# Values estimated by a neural network

| formula | symmetry | method | result |
|---|---|---|---|
| cubic Au1 In1 Zr1 | F-43m, No. 216 | ML-r²SCAN | vibrational free energy (50 K) 25 meV/atom |
| monoclinic Au1 Te4 Zn1 | P2/m, No. 10 | ML-r²SCAN | net moment 0.00 μB/atom |